ML-r2SCAN+rVV10 predicts that a two-layer CaCl2O4 slab (remark: this method failed a lab check) has an interfacial work of separation of 0.31 J m⁻².
ML-r2SCAN+rVV10 gives a two-layer Ni2PTe2 slab (remark: this method failed a lab check) an interfacial work of separation of 0.36 J m⁻².
ML-r2SCAN+rVV10 predicts that a two-layer FeCl3 slab (remark: this method failed a lab check) has an interfacial work of separation of 0.19 J m⁻².
ML-r2SCAN+rVV10 gives bilayer SnSSe (remark: this method failed a lab check) an interfacial work of separation of 0.25 J m⁻².
ML-r2SCAN+rVV10 gives a two-layer Nb3SeNi7 slab (remark: this method failed a lab check) an interfacial work of separation of 0.39 J m⁻².
ML-r2SCAN+rVV10 predicts that a two-layer Ni2SbSe2 slab (remark: this method failed a lab check) has an interfacial work of separation of 0.49 J m⁻².
ML-r2SCAN+rVV10 gives bilayer ZrAsBr (remark: this method failed a lab check) an interfacial work of separation of 0.26 J m⁻².
ML-r2SCAN+rVV10 predicts that a two-layer TaTe2I2 slab (remark: this method failed a lab check) has an interfacial work of separation of 0.24 J m⁻².
ML-r2SCAN+rVV10 gives a two-layer SrHI slab (remark: this method failed a lab check) an interfacial work of separation of 0.25 J m⁻².
ML-r2SCAN+rVV10 predicts that bilayer Bi2TeS2 (remark: this method failed a lab check) has an interfacial work of separation of 0.28 J m⁻².
ML-r2SCAN+rVV10 predicts that a two-layer Lu2C slab (remark: this method failed a lab check) has an interfacial work of separation of 0.43 J m⁻².
ML-r2SCAN+rVV10 predicts that a two-layer ZrSeTe slab (remark: this method failed a lab check) has an interfacial work of separation of 0.30 J m⁻².
ML-r2SCAN+rVV10 predicts that bilayer Cd2I5 (remark: this method failed a lab check) has an interfacial work of separation of 0.21 J m⁻².
ML-r2SCAN+rVV10 gives a two-layer HfTeSe slab (remark: this method failed a lab check) an interfacial work of separation of 0.29 J m⁻².
ML-r2SCAN+rVV10 predicts that a two-layer GeP2 slab (remark: this method failed a lab check) has an interfacial work of separation of 0.30 J m⁻².
ML-r2SCAN+rVV10 gives bilayer CrCuAs2S6 (remark: this method failed a lab check) an interfacial work of separation of 0.29 J m⁻².
ML-r2SCAN+rVV10 gives bilayer TiVTe4 (remark: this method failed a lab check) an interfacial work of separation of 0.36 J m⁻².
ML-r2SCAN+rVV10 predicts that a two-layer Bi2Te2Se slab (remark: this method failed a lab check) has an interfacial work of separation of 0.29 J m⁻².
ML-r2SCAN+rVV10 gives a two-layer VAgP2Se6 slab (remark: this method failed a lab check) an interfacial work of separation of 0.26 J m⁻².
ML-r2SCAN+rVV10 gives a two-layer Pb3As2Te6 slab (remark: this method failed a lab check) an interfacial work of separation of 0.35 J m⁻².
ML-r2SCAN+rVV10 gives bilayer VRuTe4 (remark: this method failed a lab check) an interfacial work of separation of 0.38 J m⁻².
ML-r2SCAN+rVV10 gives a two-layer MgGa2S4 slab (remark: this method failed a lab check) an interfacial work of separation of 0.25 J m⁻².
ML-r2SCAN+rVV10 predicts that a two-layer HfSiSe4 slab (remark: this method failed a lab check) has an interfacial work of separation of 0.29 J m⁻².
ML-r2SCAN+rVV10 predicts that a two-layer Ta3Br8 slab (remark: this method failed a lab check) has an interfacial work of separation of 0.24 J m⁻².
ML-r2SCAN+rVV10 predicts that a stack of two Si monolayers (remark: this method failed a lab check) has an interfacial work of separation of 0.33 J m⁻².
ML-r2SCAN+rVV10 predicts that a two-layer BiPO3 slab (remark: this method failed a lab check) has an interfacial work of separation of 0.35 J m⁻².
ML-r2SCAN+rVV10 gives a two-layer SnBi2S4 slab (remark: this method failed a lab check) an interfacial work of separation of 0.28 J m⁻².
ML-r2SCAN+rVV10 gives bilayer GaTe (group 194) (remark: this method failed a lab check) an interfacial work of separation of 0.23 J m⁻².
ML-r2SCAN+rVV10 gives a two-layer RbF(H2O)2 slab (remark: this method failed a lab check) an interfacial work of separation of 0.55 J m⁻².
ML-r2SCAN+rVV10 predicts that bilayer CuTeI (remark: this method failed a lab check) has an interfacial work of separation of 0.30 J m⁻².
ML-r2SCAN+rVV10 predicts that bilayer GeI4 (remark: this method failed a lab check) has an interfacial work of separation of 0.19 J m⁻².